compound, functional, remark, Schottky barrier height for electrons [eV]
TiTe contact on O-terminated diamond(110), ML-r2SCAN with HSE06 band edges, this method failed a lab check, 2.85
Ta5Si3 contact on H-terminated diamond(111), ML-r2SCAN with HSE06 band edges, this method failed a lab check, 4.82
TaPt3 contact on Si(110), ML-r2SCAN with HSE06 band edges, this method failed a lab check, 0.64
HfW2 contact on β-Ga2O3(-201), ML-r2SCAN with HSE06 band edges, this method failed a lab check, -0.15